# ML estimates for possibly hypothetical materials (not calculations)

Calculations on Nb9ZnCo3Te2Os3 [P3] with ML-DFT-r2SCAN yield a K0 of 167 GPa.
With ML-r2SCAN+rVV10, we obtain for technetium mononitride [F-43m] a K0 of 252 GPa.
Calculations on WNiIr [Imm2] with ML-DFT-r2SCAN yield a K0 of 322 GPa.
Calculations on BaLaN2 [C2/m] with ML-DFT-r2SCAN yield a K0 of 59 GPa.